Surrogate-model predictions

4H-SiC, pair made of a lanthanum atom occupying a carbon lattice site and an antimony atom occupying a carbon lattice site by ML-HSE → Eb ((La_{C}–Sb_{C})²⁺ from La_{C}⁺ + Sb_{C}⁺, positive if bound) 0.45 eV
α-Al₂O₃ in #167, pair made of a nitrogen atom occupying an oxygen lattice site and a scandium atom occupying an aluminum lattice site by ML-predicted HSE → Eb (neutral pair from neutral constituents, positive if bound) 0.1 eV